Properties predicted by machine learning for known or invented materials

Calculations on BePt9Ti2 (space group P4/mmm) with ML-r2SCAN meta-GGA yield a bare plasma frequency ωpl of 3.42 eV. Calculations on CoIrAl2 (space group P4/mmm) with ML-r2SCAN meta-GGA yield a bare plasma frequency ωpl of 4.32 eV. With ML-r2SCAN meta-GGA, we obtain for Pt2ZrGe (space group Cmcm) a bare plasma frequency ωpl of 3.81 eV. Calculations on IrCu3Zn5ScCa2 (space group Amm2) with ML-r2SCAN meta-GGA yield a bare plasma frequency ωpl of 3.96 eV.